crystal  space group  case  functional  remark  result
tetragonal In2Fe3Sn10Se9  P42/mnm  -  ML-DFT-r2SCAN  -  predicted bandgap energy 0.0 eV
hexagonal Ca2MgAl3  P63/mmc  -  ML-DFT-r2SCAN  -  bare plasma frequency ωpl 4.1 eV
cubic Cr  Im-3m  P in dilute solid solution  ML-DFT-r2SCAN  -  solution energy relative to the elemental solute -0.1 eV
FeRh(110) on LaCuOSe(100), lattice match 4  -  -  ML-r2SCAN+rVV10 with HSE06 band edges  this method failed a lab check  Schottky barrier height for electrons 1.6 eV
tetragonal TaV3Te16(100) surface  P4/mcc  -  ML-r2SCAN+rVV10  -  surface energy σ 0.3 J/m^2
Tl2HgGeS4  I-42m  neutral S vacancy, S-rich  ML-DFT-r2SCAN  -  formation energy 1.4 eV
Si0.03125Ge0.96875/Ge on Si0.25Ge0.75(001)  -  -  ML-HSE06 + SOC  this method failed a lab check  valence band offset of Si0.03125Ge0.96875 with respect to Ge 0.0 eV
Al0.875Ga0.125P0.8125Sb0.1875/In0.3125Al0.6875P on GaP(001)  -  -  ML-HSE06 + SOC  this method failed a lab check  valence band offset of Al0.875Ga0.125P0.8125Sb0.1875 with respect to In0.3125Al0.6875P 0.5 eV
KCeSeS  R3m  -  ML-r2SCAN+rVV10  -  hole eff. mass 42 mₑ
trigonal BaAlSnH  P3m1  Al_Sn center  ML-r2SCAN with HSE06 band edges  further charges may be stable  E(0/1−) - E_VBM 0.3 eV
1L GeSe supported on AuIn2(111)  -  -  ML-r2SCAN+rVV10  -  ideal work of separation (unrelaxed) 0.6 J/m^2
monoclinic BaCa(PO4)F2(100) surface  P21/c  from the bulk band edges  ML-DFT-HSE06  -  VBM depth below vacuum 7.3 eV
cubic FrCaH3  Pm-3m  -  ML-DFT-r2SCAN  without LO-TO splitting  ω_max(Γ) 975 cm⁻¹
Cmcm ZrSi2(010) on P63mc BeO(11-20)  -  -  ML-r2SCAN+rVV10  this method failed a lab check  work of separation (WoS) 1.1 J/m^2
tetragonal Zr4Nb3Zn6Mo3Au6  P4/mmm  -  ML-DFT-r2SCAN  -  bare plasma frequency ωpl 3.3 eV
rhombohedral PdZr3S6  R-3  -  ML-DFT-r2SCAN  -  bulk modulus B0 60 GPa
NaGa2Bi3Te2S6  Cc  -  ML-r2SCAN+rVV10  -  modulus of rigidity 15 GPa
NaBi3  Cmmm  (041) surface  ML-DFT-r2SCAN  -  surface energy σ 0.3 J/m^2
a-SiO2/a-HfO2 (oxide layer: 75% Ho + 25% Sn)  -  -  ML-DFT-r2SCAN  a learned potential made the glass; this method failed a lab check; the HfO2 is largely crystalline  threshold-voltage change (ΔVTH) -0.28 V
GaSb/In0.0625Al0.4375Ga0.5As0.5Sb0.5 interface (substrate: In0.875Al0.125P(001))  -  -  ML-HSE06 + SOC  this method failed a lab check  conduction band offset of In0.0625Al0.4375Ga0.5As0.5Sb0.5 with respect to GaSb 0.0 eV
tetragonal SrAl5Cd(100) surface  I-4m2  -  ML-DFT-r2SCAN  -  adsorption energy of H2O calculated with the r²SCAN functional -0.7 eV
Mn6O  Pmma  -  ML-DFT-r2SCAN  -  predicted bandgap energy 0.0 eV
orthorhombic Mo5Nb  Cmmm  -  ML-DFT-PBEsol  -  ρ(300 K) 6 μΩ cm
Ru alloyed with Se (T = 800 K)  -  -  ML-DFT-r2SCAN  -  free energy of grain boundary segregation -1.2 eV
Sc6CSb2  Fm-3m  -  ML-DFT-r2SCAN  -  ρ(300 K) 78 μΩ cm
orthorhombic HfGe2N4  Pbam  absolute temperature 300 K  ML-DFT-r2SCAN  -  lattice thermal conductivity κl in the absence of isotopic disorder 21 W/mK
Li2InVF6  P1  -  ML-r2SCAN+U  -  hole eff. mass 7 mₑ
Zr4Nb2Ge3C3  C2/c  -  ML-DFT-r2SCAN  -  predicted bandgap energy 0.0 eV
film of CuAu(101) on Ga2O3(010) (β-gallia structure)  -  -  ML-r2SCAN+rVV10  this method failed a lab check  interfacial cleavage energy 1.5 J/m^2
PdS2  C2/c  -  ML-DFT-r2SCAN  without LO-TO splitting  ω_max(Γ) 435 cm⁻¹
InxAl1−xSb (x = 0.0625)/InxGa1−xAs (x = 0.875) interface (substrate: GaSb(001))  -  -  ML-HSE06 + SOC  this method failed a lab check  conduction band offset of In0.875Ga0.125As with respect to In0.0625Al0.9375Sb -1.4 eV
cubic ScTaCr4  F-43m  neutral V_Cr center, Cr-rich limit  ML-DFT-r2SCAN  -  formation energy 2.4 eV